IrF3 [R-3c], interstitial H, in the growth that favours it most; ML-r²SCAN with HSE06 band edges (remark: further charges may be stable); energy of formation for net charge -1 with the electron chemical potential at the VBM 4.36 eV
CdAl4Sb4Se [R3m], Mg on Sb's site, in the growth that favours it most; ML-r²SCAN with HSE06 band edges (remark: further charges may be stable); energy of formation for net charge -1 with the electron chemical potential at the VBM 3.09 eV